Estimates, from a fitted model

Columns: ML-estimated transverse sound velocity [m/s]; ML-estimated volume per atom [Å³]; ML-estimated enthalpy of formation [eV/atom]; ML-estimated incompressibility [gigapascals]
YCd3P3 | 2600, 23, -0.63, 64
CdTiNi2Sb2 | 2500, 18.5, -0.46, 100
Ag2Se0.99S0.01 | 1300, 20, -0.14, 68
EuCo1.75Ni0.25As2 | 2300, 17.4, -0.72, 55
Sb2.48Os0.5O4 | 2000, 16.0, -1.3, 41
Ga0.09Cu2Ge0.91Se3 | 2000, 22, -0.31, 48
Mg2.99Y0.01In1.64Bi0.36 | 2100, 24, -0.18, 44
PtMnBi | 1500, 21, -0.34, 90